Surrogate-model predictions

Task: estimate the ML-estimated DFT-HSE06 result for the Li-C pair (Li_{W}–C_{S}) in 2H-WS2.
Answer: pair binding energy (> 0 is attractive) for neutral defects 1.41 eV

Q: What does ML-estimated DFT-HSE06 give for the Cu-Ta pair (Cu_{i}–Ta_{Hf}) in polar orthorhombic HfO2 [Pca2_1, no. 29]?
A: The pair binding energy (> 0 is attractive) for (Ta_{Hf}-Cu_{i}) (q = -3) from Ta_{Hf} (q = -2) + Cu_{i} (q = -1) is 0.93 eV.

Q: What does estimated DFT-HSE06 give for the Sr-P pair (Sr_{Zr}–P_{O}) in monoclinic ZrO2 (remark: shallow levels aren't counted)?
A: The (0/-) CTL below the CBM is 2.25 eV.

Task: estimate the surrogate DFT-HSE06 result for the P-Li pair (P_{Ge}–Li_{Ge}) in Ge.
Answer: pair binding energy (> 0 is attractive) for neutral defects 1.77 eV

Task: estimate the ML-DFT-HSE06 result for the O-La pair (O_{i}–La_{Hf}) in ordered Hf0.5Zr0.5O2 [Pc, no. 7] (ordered alloy structure) (remark: shallow levels aren't counted).
Answer: (2+/+) CTL below the CBM 4.93 eV

Task: estimate the surrogate DFT-HSE06 result for the O-Li pair (O_{i}–Li_{Ga}) in GaN.
Answer: pair binding energy (> 0 is attractive) for (Li_{Ga}-O_{i}) (q = +1) from Li_{Ga} (q = 0) + O_{i} (q = +1) 2.16 eV

Q: What does ML-DFT-HSE06 give for the Cu-Be pair (Cu_{i}–Be_{Mg}) in MgO?
A: The pair binding energy (> 0 is attractive) for Fermi energy at the valence band edge is 0.46 eV.

Q: What does ML-estimated DFT-HSE06 give for the In-Cd pair (In_{Ga}–Cd_{Ga}) in GaP?
A: The pair binding energy (> 0 is attractive) for (Cd_{Ga}-In_{Ga}) (q = -1) from Cd_{Ga} (q = -1) + In_{Ga} (q = 0) is -0.01 eV.